Machine-learning estimates for materials that may not exist (not calculations).

When a-Hf0.59Sr0.29Sc0.12O0.913N0.491 is calculated with ML-r2SCAN meta-GGA (remark: a learned potential made the glass), the static dielectric constant is 18.1.
We ran ML-r2SCAN meta-GGA on Mg2(BO3)F (Pnma) and found that its hole mass is 3.5 m_e.
When the (001) surface of Hf3AlO (Cmcm) is calculated with ML-r2SCAN+rVV10, the surface energy is 2.20 J/m2.
We ran ML-r2SCAN+rVV10 on a-Ta0.71Mg0.29O1.142N0.615 (remark: a learned potential made the glass) and found that its Young's modulus is 130 GPa.
When GaSb/Hg0.0625Zn0.9375Te on AlSb(001) is calculated with ML-HSE06 + spin-orbit coupling (remark: this method failed a lab check), the hole barrier from the first layer into the second is 0.68 eV.
We ran an ML model of a dielectric-dependent hybrid + spin-orbit coupling on SrHfO3/KTaO3 on LaScO3(001) (remark: this method failed a lab check) and found that its hole barrier from the first layer into the second is -0.39 eV.
When La6As2Se3S(1 1 -2) (C2/m, no. 12) is calculated with ML-r2SCAN+rVV10, the surface energy is 0.78 J/m2.
We ran ML-r2SCAN meta-GGA on AlPd4Mo (F-43m, no. 216) and found that its energy of formation is -0.20 eV/atom.
We ran ML-r2SCAN+rVV10 with HSE06 band edges on the Ta(110)/orthorhombic perovskite-type CaTiO3(001) interface and found that its electron barrier is -0.01 eV.
We ran ML-r2SCAN meta-GGA on SIrIn (P-62m) and found that its plasma frequency is 3.10 eV.
When V_P in YLi2KP2 (P-3m1, no. 164) is calculated with ML-HSE06 hybrid DFT (remark: further charges may be stable), the transition level above valence band (0/-1) is 1.61 eV.
We ran ML-r2SCAN+rVV10 on N and S on each other's sites in C8H8HfN6S2 (P21/c, no. 14) (charge: 0) and found that its energy to exchange two nearby atoms is 0.72 eV.
We ran ML-r2SCAN meta-GGA on GaBS2 (I4/mcm, no. 140) and found that its estimated band gap is 0.04 eV.
We ran ML-r2SCAN meta-GGA on CaZr2O10P2(1 0 0) (P21/c, no. 14) (from the bulk band edges) and found that its ionization energy is 7.75 eV.
When a-Ta0.57Si0.23Al0.2O0.874N0.874 is calculated with ML-r2SCAN with HSE06's shift (remark: a learned potential made the glass; this method failed a lab check), the estimated Tauc gap is 3.42 eV.
We ran ML-r2SCAN meta-GGA on Co4HfScSi2 (P-62m, no. 189) and found that its plasma frequency is 2.49 eV.